A fitted model's guesses for known or invented materials (not first-principles results).

When Ca2RhSi3 [P6/mmm] is calculated with ML-r2SCAN, the unscreened plasma energy of free electrons is 3.71 eV. When PtCoS4 [P2_1/c] is calculated with ML-r2SCAN, the mean sound speed is 3.45 km/s. When Sr3Zn8Ga2Si6Rh12 [Cmmm] is calculated with ML-r2SCAN, the interband ε2 (2 eV) is 17.4. We ran ML-r2SCAN on Ni3CuGa2 [P-3m1] and found that its absorption of a small sphere in water (400 to 700 nm) is 25.6 μm²/μm³.